# Neural-network predictions for possibly hypothetical materials

Formula & Symmetry & System & Functional & IP [eV] \\
\hline
ordered lithium ferrite (Fe$_5$LiO$_8$) & - & (310)-oriented surface, from the bulk band edges & ML-HSE06 & 6.90 \\
ThAl$_2$YO$_5$N(110) surface & Pmc2$_1$ & from the bulk band edges & ML-r²SCAN & 5.27 \\
V$_2$NiSe$_6$(101) surface & P$\bar{1}$ & from the bulk band edges & ML-HSE06 & 5.84 \\
Sn$_2$SSe(010) surface & Pmc2$_1$ & from the bulk band edges & ML-HSE06 & 4.77 \\
SnIn$_2$O$_5$(0001) surface & P6$_3$/mmc & from the bulk band edges & ML-HSE06 & 8.31 \\
PtNiBa$_2$O$_6$(01$\bar{1}$2) surface & P$\bar{3}$m1 & from the bulk band edges & ML-HSE06 & 5.90 \\
HfRe$_2$O$_6$(011) surface & P2$_1$/c & from the bulk band edges & ML-HSE06 & 5.66 \\
SnY$_3$Li$_3$S$_8$(0001) surface & R$\bar{3}$m & from the bulk band edges & ML-HSE06 & 5.67 \\
Lu$_4$Si$_2$O$_7$S$_3$(001) surface & I4$_1$/amd & from the bulk band edges & ML-HSE06 & 6.87 \\
LuSnO$_2$S$_6$(101) surface & P$\bar{1}$ & from the bulk band edges & ML-HSE06 & 6.46 \\
Al$_2$GeSe(101) surface & I$\bar{4}$2d & from the bulk band edges & ML-HSE06 & 5.27 \\
NaO2 & Pnnm & (010) surface, from the bulk band edges & ML-HSE06 & 5.96 \\
K$_5$Te$_2$H(110) surface & I4/mcm & from the bulk band edges & ML-r²SCAN+rVV10 & 3.34 \\
RaSeF(110) surface & C2/m & from the bulk band edges & ML-HSE06 & 4.41 \\
Cs$_2$GeSe$_2$S(111) surface & C2/m & from the bulk band edges & ML-r²SCAN+rVV10 & 4.61 \\
CaK$_3$HP$_2$O$_8$(100) surface & C2/m & from the bulk band edges & ML-r²SCAN & 5.15 \\
Sn$_2$PoS(010) surface & Pmc2$_1$ & from the bulk band edges & ML-r²SCAN+rVV10 & 4.37 \\
Th$_2$S$_3$F$_2$(110) surface & Ia$\bar{3}$d & from the bulk band edges & ML-HSE06 & 6.62 \\
Ra$_3$Te$_2$Pt$_3$WO$_{18}$(10$\bar{1}$1) surface & P312 & from the bulk band edges & ML-r²SCAN & 5.97 \\
Ac$_2$SrO$_4$(110) surface & I$\bar{4}$2d & from the bulk band edges & ML-r²SCAN & 4.37 \\
AlCaSi$_4$N$_7$(11$\bar{2}$0) surface & P6$_3$mc & from the bulk band edges & ML-r²SCAN & 6.42 \\
LiNa$_3$I$_4$(001) surface & P1 & from the bulk band edges & ML-HSE06 & 6.70 \\
tysonite LaF$_3$(0001) surface & P$\bar{3}$c1 & from the bulk band edges & ML-r²SCAN & 9.02 \\
MnBaH$_6$(11$\bar{2}$0) surface & R$\bar{3}$m & from the bulk band edges & ML-r²SCAN+U & 5.77 \\